# Approximate values from a learned model for real and hypothetical materials (not simulated directly)

We ran ML-r2SCAN with HSE06's shift on amorphous Sb11Ge6Sc71S12 (remark: a learned potential made the glass; this method failed a lab check) and found that its estimated optical gap E_opt from Tauc extrapolation is 2.6 eV.
When a (111) slab of SrCuN (C2/c) is calculated with an ML model of the study of adsorption in HSE06 (starting from r2SCAN's structures), the E_ads(H) from HSE06 is -0.9 eV.